Surrogate-model predictions

* Li₂AgSb(100) on top of CdTe(100): ML-r2SCAN+rVV10 work of separation 1.18 J/m²
* YB₄(100) on top of Nd₂O₂S(0001): ML-r2SCAN+rVV10 (remark: this method failed a lab check: work of separation) work of separation 1.84 J/m²
* P4/mmm MnPt(101) on Fd-3m ScNi2(111): ML-r2SCAN+rVV10 work of separation 3.95 J/m²
* Fdd2 Sr3As4(010) on P63mc MgTe(10-10): ML-r2SCAN+rVV10 work of separation 0.77 J/m²